Compound; Theory; Remark; DC dielectric constant
amorphous Ga69Ge24La7 oxide; ML-DFT (r2SCAN); a learned potential made the glass; 11.5
amorphous In98Al2 oxide; ML-DFT (r2SCAN); a learned potential made the glass; 15.9
amorphous Al₂₆Se₇₄; ML-DFT (r2SCAN); a learned potential made the glass; 8.9
amorphous (HfO₂)₀.₇₄(GeO₂)₀.₁₆(SiO₂)₀.₁; ML-DFT (r2SCAN); a learned potential made the glass; 14.9